Machine-learning estimates, not calculations

P-6m2 NbN(10-10) on I4/mcm TlInSe2(211) was studied in ML-r²SCAN+rVV10 (remark: this method failed a lab check: work of separation), where its work of interfacial separation equals 0.64 J m⁻².
Pm-3m trinickel silicide (100) on top of C2/m tantalum diarsenide (10-1) was studied in ML-r²SCAN+rVV10, where its work of interfacial separation equals 3.25 J m⁻².
Within ML-r²SCAN+rVV10, P-6m2 LiPd(10-10) on top of P-1 CaGe2O5(100) (remark: this method failed a lab check: work of separation) is found to have a work of interfacial separation of 0.95 J m⁻².
Within ML-r²SCAN+rVV10, P4/mmm FePd(101) on Cmc21 Cs2Se3(110) (remark: this method failed a lab check: work of separation) is found to have a work of interfacial separation of 1.11 J m⁻².
Within ML-r²SCAN+rVV10, P-3m1 Ba5Ta4O15(0001) on R-3m Ba3Nb2O8(0001) is found to have a work of interfacial separation of 1.55 J m⁻².
Within ML-r²SCAN+rVV10, Pnma LaInO3(100) on I41/a BaMoO4(001) is found to have a work of interfacial separation of 0.91 J m⁻².
R-3m antimony(0001) on top of P63mc cadmium sulfide (11-20) was studied in ML-r²SCAN+rVV10 (remark: this method failed a lab check: work of separation), where its work of interfacial separation equals 0.29 J m⁻².
Pnnm nickel diantimonide (110) on top of Pnma germanium selenide (001) was studied in ML-r²SCAN+rVV10 (remark: this method failed a lab check: work of separation), where its work of interfacial separation equals 0.49 J m⁻².
C2/m bismuth diselenide (10-1) on top of R-3c gallium fluoride (11-20) was studied in ML-r²SCAN+rVV10, where its work of interfacial separation equals 0.57 J m⁻².
Within ML-r²SCAN+rVV10, Pm-3m ScPt(110) on P-3m1 BaMg2Sb2(10-11) (remark: this method failed a lab check: work of separation) is found to have a work of interfacial separation of 1.3 J m⁻².
Within ML-r²SCAN+rVV10, I4/mcm Cr5B3(001) on top of Pnnm chromium tetraboride (101) is found to have a work of interfacial separation of 5.69 J m⁻².
Fddd titanium digermanide (010) on top of Fm-3m platinum(111) was studied in ML-r²SCAN+rVV10, where its work of interfacial separation equals 3.75 J m⁻².
P63/mmc ruthenium(0001) on top of P-3m1 tantalum hemicarbide (10-10) was studied in ML-r²SCAN+rVV10, where its work of interfacial separation equals 5.92 J m⁻².
Within ML-r²SCAN+rVV10, Au(001) on BeO(11−20) (wurtzite structure) (remark: this method failed a lab check: a work of adhesion's change between two substrates) is found to have a work of separation (WoS) of 0.56 J m⁻².
Within ML-r²SCAN+rVV10, Fm-3m aluminum(100) on top of Immm LiC(101) (remark: this method failed a lab check: work of separation) is found to have a work of interfacial separation of 0.42 J m⁻².
Within ML-r²SCAN+rVV10, Pm-3m FeNi3(100) on I4/mcm Fe2B(001) is found to have a work of interfacial separation of 5.66 J m⁻².
Within ML-r²SCAN+rVV10, W(110) on Ta2O5(111) (B-type pentoxide structure) (remark: this method failed a lab check: a work of adhesion's change between two substrates) is found to have a work of separation (WoS) of 1.9 J m⁻².
Within ML-r²SCAN+rVV10, Pnma CuSbS2(001) on Pnnm OsAs2(010) is found to have a work of interfacial separation of 0.88 J m⁻².
Within ML-r²SCAN+rVV10, P-3m1 SrZn2P2(0001) on top of F-43m boron nitride (110) is found to have a work of interfacial separation of 0.76 J m⁻².
Within ML-r²SCAN+rVV10, Pm-3m ruthenium aluminide (110) on top of P3221 silica(10-10) (remark: this method failed a lab check: work of separation) is found to have a work of interfacial separation of 2.71 J m⁻².
P4/mmm titanium aluminide (101) on top of Pm-3m Pd3Sn(111) was studied in ML-r²SCAN+rVV10, where its work of interfacial separation equals 3.85 J m⁻².
P21/m tantalum trisulfide (10-1) on top of Cmcm nickel monoboride (010) was studied in ML-r²SCAN+rVV10, where its work of interfacial separation equals 0.68 J m⁻².
Im-3m tungsten(110) on top of P-3m1 Ag2BaS2(10-11) was studied in ML-r²SCAN+rVV10 (remark: this method failed a lab check: work of separation), where its work of interfacial separation equals 1.68 J m⁻².
Within ML-r²SCAN+rVV10, Cmce gallium(001) on top of Fm-3m nickel disilicide (110) is found to have a work of interfacial separation of 1.52 J m⁻².
Within ML-r²SCAN+rVV10, F-43m ScPtSb(110) on top of Fm-3m lithium bromide (110) is found to have a work of interfacial separation of 0.45 J m⁻².
Within ML-r²SCAN+rVV10, Pnnm osmium diantimonide (101) on top of Fm-3m calcium oxide (100) is found to have a work of interfacial separation of 0.76 J m⁻².
Imm2 Cu2SnTe3(010) on top of Pa-3 ruthenium ditelluride (100) was studied in ML-r²SCAN+rVV10 (remark: this method failed a lab check: work of separation), where its work of interfacial separation equals 0.68 J m⁻².
cerium(001) in contact with Si-terminated trimolybdenum silicide (110) (A15 type) was studied in ML-r²SCAN+rVV10 (remark: this method has passed no lab check, and failed one on pairs that react), where its work of separation (WoS) equals 3.16 J m⁻².
F-43m indium arsenide (100) on top of I4/mmm Sr2ZnN2(001) was studied in ML-r²SCAN+rVV10, where its work of interfacial separation equals 0.83 J m⁻².
Within ML-r²SCAN+rVV10, R-3m PdCoO2(01-12) on top of Cmc21 barium magnesium fluoride (010) (remark: this method failed a lab check: work of separation) is found to have a work of interfacial separation of 0.67 J m⁻².
Cmcm Y3Ge4(001) on top of Fm-3m iridium(110) was studied in ML-r²SCAN+rVV10, where its work of interfacial separation equals 4.24 J m⁻².
Pm-3m NbIr3(110) on top of Amm2 barium titanate (010) was studied in ML-r²SCAN+rVV10 (remark: this method failed a lab check: work of separation), where its work of interfacial separation equals 2.42 J m⁻².